BaSnIn2Ge (I4mm) by ML-DFT-r2SCAN → width of hyperbolic range 0.001 eV
In<sub>2</sub>Sr<sub>3</sub>Zn (Cmmm) by ML-DFT-r2SCAN → width of hyperbolic range 0.000 eV
Hf3Mn5Al4Fe2Ir6 (P63/mmc) by ML-DFT-r2SCAN → width of hyperbolic range 0.000 eV
B<sub>8</sub>Ba<sub>3</sub>CaNi<sub>12</sub> (P6/mmm) by ML-DFT-r2SCAN → width of hyperbolic range 0.000 eV